Estimated by a model fitted to DFT

At the estimated HSE06 level, W on Al's site next to a vacancy of As in zinc-blende AlAs (F-43m) shows a binding energy E<sub>b</sub> ((W<sub>Al</sub>–Va<sub>As</sub>) (q = -2) formed from W<sub>Al</sub> (q = -1) + Va<sub>As</sub> (q = -1), positive means attraction) of 1.53 eV.

At the estimated HSE06 level, the Sr<sub>La</sub>-Na<sub>i</sub> associate in A-La<sub>2</sub>O<sub>3</sub> (remark: shallow levels aren't counted) shows an E<sub>CBM</sub> - E(+/0) of 4.87 eV.

According to estimated r²SCAN, nitrogen-vacancy-assisted migration of nitrogen-site aluminum in TiN has a migration barrier of 3.79 eV.

At the ML-HSE06 level, the P<sub>Ga</sub>-Li<sub>i</sub> associate in InGaZnO<sub>4</sub> (P2/m) (ordered arrangement of the alloy atoms) shows a binding energy E<sub>b</sub> (neutral pair from neutral constituents, positive means attraction) of 0.29 eV.

At the surrogate HSE06 level, the As<sub>Si</sub>-Be<sub>Si</sub> associate in alpha-quartz SiO<sub>2</sub> (P3<sub>2</sub>21) shows a binding energy E<sub>b</sub> (Fermi level in the middle of the gap, positive means attraction) of 2.58 eV.

At the ML-predicted HSE06 level, the F<sub>O</sub>-Lu<sub>Y</sub> associate in cubic Y<sub>2</sub>O<sub>3</sub> shows a binding energy E<sub>b</sub> ((F<sub>O</sub>–Lu<sub>Y</sub>) (q = +1) formed from F<sub>O</sub> (q = +1) + Lu<sub>Y</sub> (q = 0), positive means attraction) of 0.05 eV.

According to ML-r²SCAN, Hf migration by the interstitial mechanism in InGaAs2 (P-4m2) (ordered zinc-blende, charge +4) has a migration barrier of 1.62 eV.

According to surrogate HSE06, the In<sub>Ga</sub>-K<sub>i</sub> associate in GaN has a binding energy E<sub>b</sub> ((In<sub>Ga</sub>–K<sub>i</sub>) (q = +1) formed from In<sub>Ga</sub> (q = 0) + K<sub>i</sub> (q = +1), positive means attraction) of 0.08 eV.

At the ML-r²SCAN level, As migration by the interstitial mechanism in Al2O3 (R-3c) (corundum, charge +1) shows a migration barrier of 2.15 eV.

At the estimated r²SCAN level, hafnium interstitial migration in 3C-SiC (neutral) shows a migration barrier of 1.76 eV.

At the ML-estimated HSE06 level, the W<sub>Zr</sub>-Y<sub>Zr</sub> associate in baddeleyite (ZrO<sub>2</sub>) shows a binding energy E<sub>b</sub> (neutral pair from neutral constituents, positive means attraction) of 3.36 eV.

At the ML-predicted HSE06 level, silver interstitial migration in AlN (neutral) shows a migration barrier of 0.57 eV.